monoclinic Li6H2O2I4 in C2/m by ML-r²SCAN+rVV10 -> predicted VBM–CBM gap 4.66 eV
SrMg6Zn2 in P4/mmm by ML-r2SCAN -> predicted VBM–CBM gap 0.00 eV
tetragonal RbTlGeSe2S2 in I-4 by ML-r²SCAN+rVV10 -> predicted VBM–CBM gap 1.75 eV
monoclinic Hf3Zr2As2 in C2/m by ML-r2SCAN -> predicted VBM–CBM gap 0.00 eV
Y6Au22Sc in R3m by ML-r2SCAN -> predicted VBM–CBM gap 0.00 eV
trigonal Sr3Ga4O6(AsO4)2 in P321 by ML-r2SCAN -> predicted VBM–CBM gap 3.54 eV
rhombohedral Sr9Ni2Ag3Pd4 in R3 by ML-r2SCAN -> predicted VBM–CBM gap 0.00 eV
Na2Zn3ScF12 in Imm2 by ML-r2SCAN -> predicted VBM–CBM gap 0.00 eV
orthorhombic AuAl2TiS5 in Pmmm by ML-r²SCAN+rVV10 -> predicted VBM–CBM gap 0.00 eV
Sc2Zn6In5N10 in P-62m by ML-r2SCAN -> predicted VBM–CBM gap 0.00 eV
MgGe2Bi2 in R-3m by ML-r²SCAN+rVV10 -> predicted VBM–CBM gap 0.00 eV
monoclinic Ca6Ta4V11W3O36 in P2_1/m by ML-r²SCAN+U -> predicted VBM–CBM gap 1.16 eV
orthorhombic CaRu4Ga12 in Amm2 by ML-r2SCAN -> predicted VBM–CBM gap 0.00 eV
orthorhombic Ba2HoInBi2S10 in Cmc2_1 by ML-r²SCAN+rVV10 (remark: 4f levels left out) -> predicted VBM–CBM gap 1.47 eV
orthorhombic BaSrMgP2 in Cmc2_1 by ML-r²SCAN+rVV10 -> predicted VBM–CBM gap 1.24 eV
TiVAt6 in P-31m by ML-r²SCAN+rVV10 -> predicted VBM–CBM gap 0.69 eV
monoclinic TiVNa3 in P2_1/m by ML-r2SCAN -> predicted VBM–CBM gap 0.00 eV
Pa2Pt3Cu in P4mm by ML-r2SCAN -> predicted VBM–CBM gap 0.00 eV
tetragonal Co3In2 in I4/mmm by ML-r2SCAN -> predicted VBM–CBM gap 0.00 eV
cubic Sr2MnReO6 in Fm-3m by ML-r²SCAN+U -> predicted VBM–CBM gap 0.00 eV
triclinic Au14H10FNOS in P-1 by ML-r²SCAN+rVV10 -> predicted VBM–CBM gap 0.00 eV
SrAl2O4 in P1 by ML-r2SCAN -> predicted VBM–CBM gap 4.74 eV
orthorhombic Mg3Cd3W2C8 in Cmm2 by ML-r2SCAN -> predicted VBM–CBM gap 0.00 eV
hexagonal LiPrSn in P6_3mc by ML-r2SCAN (remark: 4f levels left out) -> predicted VBM–CBM gap 0.00 eV
cubic Fr4Ta2Cd2O9 in Fd-3m by ML-r2SCAN -> predicted VBM–CBM gap 3.11 eV
NiMgSnO5 in P-1 by ML-r²SCAN+U+rVV10 -> predicted VBM–CBM gap 1.02 eV
C12H9CdCl2N3 in P-1 by ML-r²SCAN+rVV10 -> predicted VBM–CBM gap 2.66 eV
BeSnP2 in I-42d by ML-r2SCAN -> predicted VBM–CBM gap 1.18 eV
orthorhombic ZnSiAsP in I2_12_12_1 by ML-r2SCAN -> predicted VBM–CBM gap 1.38 eV
rhombohedral Rb4SnIrSi2 in R-3 by ML-r²SCAN+rVV10 -> predicted VBM–CBM gap 0.00 eV
monoclinic Mg2GeTa2S8 in C2/c by ML-r²SCAN+U -> predicted VBM–CBM gap 0.84 eV
rhombohedral Sc18Co3Ag3Pd6Pb2 in R-3m by ML-r2SCAN -> predicted VBM–CBM gap 0.00 eV